Surrogate-model predictions

With surrogate r²SCAN+rVV10, we obtain for monoclinic Co2Al9(101)/cubic Pb(111) a work of separation W_sep of 1.7 J/m².
With surrogate r²SCAN+rVV10, we obtain for P63/mmc Hf(0001) on P63/mmc WSe2(0001) (remark: this method failed a lab check: work of separation) a work of separation W_sep of 1.9 J/m².
Calculations on P42/mnm MgF2(110) on I41/amd HfSiO4(101) with surrogate r²SCAN+rVV10 yield a work of separation W_sep of 0.8 J/m².
Calculations on trigonal CaZn2As2(10-11)/monoclinic Zn2V2O7(111) with surrogate r²SCAN+rVV10 yield a work of separation W_sep of 0.9 J/m².